Estimated by a model fitted to DFT

1. tetragonal BaTiO₃(100) grown on KO(110): surrogate r2SCAN+rVV10 work of separation 1.36 J/m²
2. I41/a SrMoO4(001) on P21/c ZnAs2(100): surrogate r2SCAN+rVV10 work of separation 0.55 J/m²
3. ZrTe(101̄0) grown on IrO₂(101): surrogate r2SCAN+rVV10 work of separation 1.7 J/m²
4. C2221 Y3TaO7(100) on Immm K2PtS2(001): surrogate r2SCAN+rVV10 work of separation 1.26 J/m²
5. CuZn(110) on NbO(110) (niobium monoxide structure): surrogate r2SCAN+rVV10 (remark: this method has passed no lab check, and failed one on pairs that react) work of separation 2.44 J/m²
6. MoB₂(101̄1) grown on CaSe(100): surrogate r2SCAN+rVV10 (remark: this method failed a lab check: work of separation) work of separation 1.16 J/m²
7. Mo(111) grown on TaP(103): surrogate r2SCAN+rVV10 work of separation 3.55 J/m²
8. SiSe₂(110) grown on Ta₃N₅(001): surrogate r2SCAN+rVV10 work of separation 0.4 J/m²
9. ZnTe(110) grown on CaCN₂(011̄2): surrogate r2SCAN+rVV10 work of separation 0.33 J/m²
10. HfN(100) grown on hexagonal BN(0001): surrogate r2SCAN+rVV10 (remark: this method failed a lab check: work of separation) work of separation 0.46 J/m²
11. SrRuO₃(010) grown on Y₂MoO₆(100): surrogate r2SCAN+rVV10 (remark: this method failed a lab check: work of separation) work of separation 1.27 J/m²
12. ScSb(100) grown on V₈N(110): surrogate r2SCAN+rVV10 work of separation 2.92 J/m²
13. Fm-3m YSe(100) on Pna21 BiInO3(100): surrogate r2SCAN+rVV10 (remark: this method failed a lab check: work of separation) work of separation 1.77 J/m²
14. ZrB₂(101̄1) grown on Ca₄As₂O(001): surrogate r2SCAN+rVV10 (remark: this method failed a lab check: work of separation) work of separation 1.81 J/m²
15. MgPd(110) grown on LaMg₂(100): surrogate r2SCAN+rVV10 work of separation 1.94 J/m²
16. Mg(101̄1) grown on SrAg₅(0001): surrogate r2SCAN+rVV10 work of separation 1.93 J/m²
17. TaB₂(0001) grown on Rb₂SnCl₆(111): surrogate r2SCAN+rVV10 (remark: this method failed a lab check: work of separation) work of separation 1.59 J/m²
18. Ra(110) grown on LuMg(111): surrogate r2SCAN+rVV10 work of separation 1.01 J/m²
19. Ag(001) coating on fluorite-structured CeO₂(111): surrogate r2SCAN+rVV10 (remark: this method failed a lab check: a work of adhesion's change between two substrates) work of separation 0.93 J/m²
20. Ni₃Sn₄(201̄) grown on CdCl₂(0001): surrogate r2SCAN+rVV10 (remark: this method failed a lab check: work of separation) work of separation 0.32 J/m²
21. P4/nmm LaCuOSe(100) on Fm-3m Na2Te(110): surrogate r2SCAN+rVV10 work of separation 0.58 J/m²
22. KNdTe₂(0001) grown on SrMg₂As₂(101̄1): surrogate r2SCAN+rVV10 work of separation 0.4 J/m²
23. Fe₂B(101) grown on PbF₂(111): surrogate r2SCAN+rVV10 (remark: this method failed a lab check: work of separation) work of separation 0.92 J/m²
24. ZrTe(101̄1) grown on Cu(110): surrogate r2SCAN+rVV10 work of separation 2.81 J/m²
25. Sr₃SnO(110) grown on V₃S(101): surrogate r2SCAN+rVV10 work of separation 1.34 J/m²
26. P-3m1 Co2AlSi2(11-20) on Fm-3m LaSb(100): surrogate r2SCAN+rVV10 work of separation 1.86 J/m²
27. bcc W(110) grown on CaMg₂Sb₂(0001): surrogate r2SCAN+rVV10 (remark: this method failed a lab check: work of separation) work of separation 1.88 J/m²
28. I4/mcm V5Si3(110) on Fm-3m Ni(111): surrogate r2SCAN+rVV10 work of separation 4.67 J/m²
29. cubic ZnS(111)B grown on cubic C(111): surrogate r2SCAN+rVV10 work of separation 2.4 J/m²
30. TiSi₂(001) [Cmcm] grown on Sr₂TiO₄(110): surrogate r2SCAN+rVV10 (remark: this method failed a lab check: work of separation) work of separation 1.34 J/m²
31. Nb(110) on Sc2Si2O7(110) (thortveitite structure): surrogate r2SCAN+rVV10 (remark: this method failed a lab check: a work of adhesion's change between two substrates) work of separation 1.52 J/m²
32. WC(101̄1) grown on Bi₂Al₄O₉(010): surrogate r2SCAN+rVV10 (remark: this method failed a lab check: work of separation) work of separation 1.62 J/m²